Cs3MnF7 in #186 was studied in ML-r2SCAN+U shifted to the HSE06 gap, where its Abbe number equals 47.3.
Within ML-r2SCAN+rVV10 shifted to the HSE06 gap, C7H6O2Cr5 in #4 is found to have an Abbe number of 7.0.
LiCrPO4 in #11 was studied in ML-r2SCAN+U shifted to the HSE06 gap, where its Abbe number equals 54.9.
CH3S4NaO2 in #14 was studied in ML-r2SCAN+rVV10 shifted to the HSE06 gap, where its Abbe number equals 15.1.
C6H12O2N2 in #2 was studied in ML-r2SCAN+rVV10 shifted to the HSE06 gap, where its Abbe number equals 54.9.
NaAc(CO3)2 in #15 was studied in ML-r2SCAN shifted to the HSE06 gap, where its Abbe number equals 64.
Na4Ca3Zn4CdO10 in P43212 was studied in ML-r2SCAN shifted to the HSE06 gap, where its Abbe number equals 22.1.
NF3·HF in #2 was studied in ML-r2SCAN shifted to the HSE06 gap, where its Abbe number equals 98.
Within ML-r2SCAN shifted to the HSE06 gap, HoGeSbO6 in #102 is found to have an Abbe number of 43.6.
Mg(PO3)(OH) in #14 was studied in ML-r2SCAN+rVV10 shifted to the HSE06 gap, where its Abbe number equals 93.
Within ML-r2SCAN+U shifted to the HSE06 gap, NiTiMoO6 in P2/c is found to have an Abbe number of 12.0.
Si(SeO3)2 in R3 was studied in ML-r2SCAN+rVV10 shifted to the HSE06 gap, where its Abbe number equals 38.7.
Within ML-r2SCAN+rVV10 shifted to the HSE06 gap, LiReO2F4 in P21/c is found to have an Abbe number of 29.4.
ScInCr2O8 in #1 was studied in ML-r2SCAN+U shifted to the HSE06 gap, where its Abbe number equals 9.1.
Within ML-r2SCAN+rVV10 shifted to the HSE06 gap, Si8H12F6N4O6Te2Ba in #2 is found to have an Abbe number of 37.8.
Within ML-r2SCAN shifted to the HSE06 gap, Ba2H3At in #164 is found to have an Abbe number of 13.9.